Estimates, from a fitted model

Table. ML-estimated θ_D [K].
FeO6RuSr2 is 430
SrNi2Al2 is 320
CoIn4Nb is 240
DyMn6P6 is 510
Os7Mo2Sc5 is 330
V2Se is 390
CeSb2Pd2 is 200
HoFe4As12 is 410